# Machine-learning estimates for possibly hypothetical materials (not simulated directly)

a-SiO2/(Ge,Ga)Ox/a-HfO2 (Ge:Ga = 50:50 in the interlayer); ML-DFT-r2SCAN (remark: a learned potential made the glass; this method failed a lab check; the HfO2 is largely crystalline); Vth change 0.06 V
a-SiO2/(Sc,Ge)Ox/a-HfO2 (Sc:Ge = 75:25 in the interlayer); ML-DFT-r2SCAN (remark: a learned potential made the glass; this method failed a lab check; the HfO2 is largely crystalline); Vth change -0.12 V
a-SiO2/(Sr,Th)Ox/a-HfO2 (Sr:Th = 75:25 in the interlayer); ML-DFT-r2SCAN (remark: a learned potential made the glass; this method failed a lab check; the HfO2 is largely crystalline); Vth change -0.98 V
a-SiO2/(Pb,Sr)Ox/a-HfO2 (Pb:Sr = 50:50 in the interlayer); ML-DFT-r2SCAN (remark: a learned potential made the glass; this method failed a lab check; the HfO2 is largely crystalline); Vth change -1.10 V
a-SiO2/(Be,Bi)Ox/a-HfO2 (Be:Bi = 50:50 in the interlayer); ML-DFT-r2SCAN (remark: a learned potential made the glass; this method failed a lab check; the HfO2 is largely crystalline); Vth change -0.41 V
amorphous SiO2/HfO2 with an oxide layer of 75% Ba and 25% Ta; ML-DFT-r2SCAN (remark: a learned potential made the glass; this method failed a lab check; the HfO2 is largely crystalline); Vth change -1.12 V
amorphous SiO2/HfO2 with an oxide layer of 50% P and 50% W; ML-DFT-r2SCAN (remark: a learned potential made the glass; this method failed a lab check; the HfO2 is largely crystalline); Vth change -0.35 V
a-SiO2/(Ca,Th)Ox/a-HfO2 (Ca:Th = 50:50 in the interlayer); ML-DFT-r2SCAN (remark: a learned potential made the glass; this method failed a lab check; the HfO2 is largely crystalline); Vth change -0.64 V
a-SiO2/(Tl,Sr)Ox/a-HfO2 (Tl:Sr = 75:25 in the interlayer); ML-DFT-r2SCAN (remark: a learned potential made the glass; this method failed a lab check; the HfO2 is largely crystalline); Vth change -1.18 V
amorphous SiO2/HfO2 with an oxide layer of 50% Bi and 50% Dy; ML-DFT-r2SCAN (remark: a learned potential made the glass; this method failed a lab check; the HfO2 is largely crystalline); Vth change -0.58 V
a-SiO2/(Po,Cs)Ox/a-HfO2 (Po:Cs = 75:25 in the interlayer); ML-DFT-r2SCAN (remark: a learned potential made the glass; this method failed a lab check; the HfO2 is largely crystalline); Vth change -1.27 V
amorphous SiO2/HfO2 with an oxide layer of 75% Mo and 25% P; ML-DFT-r2SCAN (remark: a learned potential made the glass; this method failed a lab check; the HfO2 is largely crystalline); Vth change -0.29 V